amorphous Hf50In44Ge6 oxide by ML-r2SCAN+rVV10 (remark: a learned potential made the glass) => ρ 8.05 g/cc
a-Al₂O₃-HfO₂-Ta₂O₅ (38 mol% Al₂O₃ and 8 mol% Ta₂O₅, balance HfO₂) by ML-r2SCAN+rVV10 (remark: a learned potential made the glass) => ρ 6.60 g/cc
a-Pb₇S₂₅Sb₂₆Te₄₂ by ML-r2SCAN+rVV10 (remark: a learned potential made the glass) => ρ 5.37 g/cc
amorphous Cu₁₁Fe₄₁Ni₁₂Zr₃₆ alloy by ML-r²SCAN (remark: a learned potential made the glass) => ρ 7.42 g/cc
a-HfO₂-ZrO₂-La₂O₃ (36.2 mol% ZrO₂ and 6.4 mol% La₂O₃, balance HfO₂) by ML-r2SCAN+rVV10 (remark: a learned potential made the glass) => ρ 7.70 g/cc
a-Ga₅₀Ge₂₂P₂₈ by ML-r2SCAN+rVV10 (remark: a learned potential made the glass) => ρ 4.91 g/cc
a-W₀.₇₉Ti₀.₂₁O₂.₇₉ by ML-r2SCAN+rVV10 (remark: a learned potential made the glass) => ρ 5.15 g/cc
a-Zr₀.₅₃Hf₀.₄₇OxNy (N/(N+O) = 0.5) by ML-r2SCAN+rVV10 (remark: a learned potential made the glass) => ρ 7.69 g/cc
a-Sb₀.₃Te₀.₇ by ML-r2SCAN+rVV10 (remark: a learned potential made the glass) => ρ 5.89 g/cc
a-Si₀.₆₉Al₀.₁₇Sr₀.₀₉B₀.₀₅OxNy (N/(N+O) = 0.48) by ML-r2SCAN+rVV10 (remark: a learned potential made the glass) => ρ 2.94 g/cc
amorphous Nb₂O₅-doped TeO₂ (17.6 mol% Nb₂O₅) by ML-r2SCAN+rVV10 (remark: a learned potential made the glass) => ρ 5.24 g/cc
a-Ge₀.₈₁Ti₀.₁₉O₂ by ML-r2SCAN+rVV10 (remark: a learned potential made the glass) => ρ 3.61 g/cc
amorphous Zn66Mg21Zr13 oxide by ML-r2SCAN+rVV10 (remark: a learned potential made the glass) => ρ 5.02 g/cc
amorphous As65Hf17Zn18 oxide by ML-r2SCAN+rVV10 (remark: a learned potential made the glass) => ρ 5.15 g/cc
amorphous Sn78S22 oxide by ML-r2SCAN+rVV10 (remark: a learned potential made the glass) => ρ 5.55 g/cc
amorphous Sn30Ga10S60 by ML-r2SCAN+rVV10 (remark: a learned potential made the glass) => ρ 4.05 g/cc
a-Zr₀.₇₇Al₀.₁₁Hf₀.₀₈Si₀.₀₄OxNy (N/(N+O) = 0.13) by ML-r2SCAN+rVV10 (remark: a learned potential made the glass) => ρ 5.59 g/cc
amorphous Hf65Ta31La4 oxide by ML-r2SCAN+rVV10 (remark: a learned potential made the glass) => ρ 8.86 g/cc
amorphous Hf67Y24B9 oxide by ML-r2SCAN+rVV10 (remark: a learned potential made the glass) => ρ 8.02 g/cc
amorphous B₁₅Mo₇₆Sc₉ alloy by ML-r²SCAN (remark: a learned potential made the glass) => ρ 8.60 g/cc
a-In₂O₃-WO₃-Al₂O₃-SiO₂ (24.2 mol% WO₃, 14.5 mol% SiO₂ and 10.5 mol% Al₂O₃, balance In₂O₃) by ML-r2SCAN+rVV10 (remark: a learned potential made the glass) => ρ 6.16 g/cc
amorphous Ti64Si29Ga7 oxide by ML-r2SCAN+rVV10 (remark: a learned potential made the glass) => ρ 3.36 g/cc
amorphous Al48Y26B26 oxynitride with 49% N by ML-r2SCAN+rVV10 (remark: a learned potential made the glass) => ρ 3.60 g/cc
a-Ga₂O₃-SiO₂-SnO₂-ZnO (27.7 mol% SnO₂, 25.8 mol% Ga₂O₃ and 15.1 mol% ZnO, balance SiO₂) by ML-r2SCAN+rVV10 (remark: a learned potential made the glass) => ρ 4.78 g/cc
amorphous Ni46Al32Ga22 oxide by ML-r2SCAN+rVV10 (remark: a learned potential made the glass) => ρ 4.56 g/cc
a-B₂O₃-Y₂O₃-MgO-SiO₂ (25.2 mol% MgO, 18.5 mol% Y₂O₃ and 6.7 mol% SiO₂, balance B₂O₃) by ML-r2SCAN+rVV10 (remark: a learned potential made the glass) => ρ 3.20 g/cc
a-S₄₇Sb₅₃ by ML-r2SCAN+rVV10 (remark: a learned potential made the glass) => ρ 4.60 g/cc
a-Ge₁₅Se₃₀Te₅₅ by ML-r2SCAN+rVV10 (remark: a learned potential made the glass) => ρ 5.10 g/cc
amorphous B₈Fe₈₃Si₉ alloy by ML-r²SCAN (remark: a learned potential made the glass) => ρ 7.23 g/cc
amorphous Ga₂O₃/SiO₂-doped SnO₂ (13.6 mol% Ga₂O₃ and 5.7 mol% SiO₂) by ML-r2SCAN+rVV10 (remark: a learned potential made the glass) => ρ 6.14 g/cc
a-SiO₂-La₂O₃-SrO (27.4 mol% La₂O₃ and 14 mol% SrO, balance SiO₂) by ML-r2SCAN+rVV10 (remark: a learned potential made the glass) => ρ 4.61 g/cc
a-Al₀.₇₆Te₀.₂₄O₁.₆₂ by ML-r2SCAN+rVV10 (remark: a learned potential made the glass) => ρ 4.00 g/cc